These calculated values have been blurred a little, so none is exact

Crystal  System  Theory  Fermi-level-dependent binding energy at the valence band's top [eV]
4H-SiC  S on the C sublattice directly beside Ga substituting for Si  approximate HSE06  1.48